Estimates for ideal, clean interfaces

* film of tetragonal Mo$_5$Si$_3$ (100) on delafossite PtCoO$_2$ (0001): estimated r2SCAN+rVV10 work of separation (WoS) 6.16 J/m2
* film of cubic MgRh$_2$O$_4$ (100) on cubic BaZrO$_3$ (100): estimated r2SCAN+rVV10 work of separation (WoS) 2.17 J/m2
* film of monoclinic CuAl (11$\bar{2}$) on orthorhombic GeS (100): estimated r2SCAN+rVV10 (remark: this method failed a lab check: work of separation) work of separation (WoS) 0.97 J/m2
* film of cubic RhSi (110) on half-Heusler YPtSb (110): estimated r2SCAN+rVV10 (remark: this method failed a lab check: work of separation) work of separation (WoS) 2.48 J/m2